Machine-learning estimates, not calculations

At the ML-r2SCAN+rVV10 level, a film of Au(001) on BaO-ended BaTiO<sub>3</sub>(001) (cubic perovskite type) (remark: this method failed a lab check: a work of adhesion's change between two substrates) shows a work of separation of 0.76 J/m². At the ML-r2SCAN+rVV10 level, a P6/mmm AlB<sub>2</sub>(10-12)/I4<sub>1</sub>/amd Sn(100) junction shows a work of separation of 1.25 J/m². At the ML-r2SCAN+rVV10 level, a P4/mmm TiAlN<sub>2</sub>(110) [rock salt (100)]/Cmcm VB(001) junction shows a work of separation of 3.05 J/m². At the ML-r2SCAN+rVV10 level, a P6<sub>3</sub>/mmc Ti<sub>2</sub>GaC(0001)/P2<sub>1</sub>3 CoSi(111) junction shows a work of separation of 5 J/m². According to ML-r2SCAN+rVV10, Fd-3m YPt2(100) on Pa-3 SrN2O6(100) (remark: this method failed a lab check: work of separation) has a work of separation of 0.98 J/m². According to ML-r2SCAN+rVV10, a P2<sub>1</sub>3 CoSi(111)/P-3m1 Ta<sub>2</sub>C(01-11) junction has a work of separation of 4.25 J/m². At the ML-r2SCAN+rVV10 level, a Pm-3m VIr<sub>3</sub>(100)/R-3m Bi<sub>2</sub>Te<sub>3</sub>(0001) junction (remark: this method failed a lab check: work of separation) shows a work of separation of 1.96 J/m². According to ML-r2SCAN+rVV10, an I-42d ZnSnAs<sub>2</sub>(100)/Pm-3m RbMnF<sub>3</sub>(100) junction has a work of separation of 0.77 J/m².